# Learned estimates of DFT results (not calculations)

With ML-DFT-HSE06, we obtain for chlorine at the sulfur position in germanium disulfide (#142) (remark: further charges may be stable) a (0/+) CTL above the VBM of 2.1 eV.

With ML-DFT-HSE06, we obtain for sulfur at the oxygen position in MnGaSbO5 (#55) (remark: further charges may be stable) a (0/+) CTL above the VBM of 0.5 eV.